Se vacancy in Au3NbSe4 [P-43m] was studied in ML-r2SCAN+rVV10 with HSE06 band edges (remark: further charges may be stable), where its acceptor ionization energy (0/1−) equals 1.31 eV.